# Properties predicted by machine learning for known or invented materials (not calculations)

Compound & Symmetry & Theory & Remark & Predicted band-gap energy [eV] \\
\hline
MnGeTeO6 & P42nm, tetragonal & ML-DFT-HSE06 & - & 1.43 \\
TiOF & Pmmn, orthorhombic & ML-DFT-HSE06 & - & 2.22 \\
Cs2RaSr4VTe2Se6 & Cm, monoclinic & ML-DFT-HSE06 & - & 1.73 \\
Cs4SnU3S12 & I4/m & ML-DFT-HSE06 & - & 0.99 \\
Mn4CrGa2CuO14 & R-3 & ML-DFT-HSE06 & - & 1.59 \\
HoGaO3 & P63cm & ML-DFT-HSE06 & 4f levels left out & 4.73 \\
VCo3Ga4 & Im-3m, cubic & ML-DFT-HSE06 & - & 0.00 \\
NaLi3Pb2O6 & C2/m & ML-DFT-HSE06 & - & 2.85 \\